Properties predicted by machine learning for known or invented materials (not first-principles results)

a-Al0.37Sn0.33Zn0.26Ga0.04O1.535 by ML-r²SCAN with HSE06's shift (remark: a learned potential made the glass; this method failed a lab check) → refractive index at 633 nm 1.901
a-Hf0.66Si0.34OxNy (N/(N+O) = 0.47) by ML-r²SCAN with HSE06's shift (remark: a learned potential made the glass; this method failed a lab check) → refractive index at 633 nm 2.233
amorphous Al82La12Ba6 oxide by ML-r²SCAN with HSE06's shift (remark: a learned potential made the glass; this method failed a lab check) → refractive index at 633 nm 1.729
a-Si0.74B0.18Hf0.08O1.91 by ML-r²SCAN with HSE06's shift (remark: a learned potential made the glass; this method failed a lab check) → refractive index at 633 nm 1.504
a-Hf0.89Pb0.11OxNy (N/(N+O) = 0.5) by ML-r²SCAN with HSE06's shift (remark: a learned potential made the glass; this method failed a lab check) → refractive index at 633 nm 2.507
amorphous Sn47Ga24Ge24Ba5 oxide by ML-r²SCAN with HSE06's shift (remark: a learned potential made the glass; this method failed a lab check) → refractive index at 633 nm 1.942
a-Y0.97B0.03O1.5 by ML-r²SCAN with HSE06's shift (remark: a learned potential made the glass; this method failed a lab check) → refractive index at 633 nm 1.978
amorphous S41Zn38W15Ga6 oxide by ML-r²SCAN with HSE06's shift (remark: a learned potential made the glass; this method failed a lab check) → refractive index at 633 nm 1.734
amorphous Ta63Nb19Sn18 oxide by ML-r²SCAN with HSE06's shift (remark: a learned potential made the glass; this method failed a lab check) → refractive index at 633 nm 2.089
amorphous In85Cu12P3 oxide by ML-r²SCAN with HSE06's shift (remark: a learned potential made the glass; this method failed a lab check) → refractive index at 633 nm 2.131
amorphous La43Hf30Zr27 oxynitride with 25% N by ML-r²SCAN with HSE06's shift (remark: a learned potential made the glass; this method failed a lab check) → refractive index at 633 nm 2.274
a-Si0.67B0.33OxNy (N/(N+O) = 0.6) by ML-r²SCAN with HSE06's shift (remark: a learned potential made the glass; this method failed a lab check) → refractive index at 633 nm 1.785
a-Zr0.33Sn0.31Al0.22In0.14O1.82 by ML-r²SCAN with HSE06's shift (remark: a learned potential made the glass; this method failed a lab check) → refractive index at 633 nm 2.021
amorphous Ge74Pb26 oxynitride with 69% N by ML-r²SCAN with HSE06's shift (remark: a learned potential made the glass; this method failed a lab check) → refractive index at 633 nm 2.284
a-Si0.64Te0.36O2 by ML-r²SCAN with HSE06's shift (remark: a learned potential made the glass; this method failed a lab check) → refractive index at 633 nm 1.733
amorphous Hf77Au14Mo9 oxide by ML-r²SCAN with HSE06's shift (remark: a learned potential made the glass; this method failed a lab check) → refractive index at 633 nm 2.121